Estimated by a model fitted to DFT

{"compound": "P63/mmc Hf2S(0001) grown on Pm-3m BaSnO3(110)", "method": "ML-estimated r2SCAN+rVV10", "remark": "this method failed a lab check: work of separation", "work of separation W_sep [J/m²]": 4.49}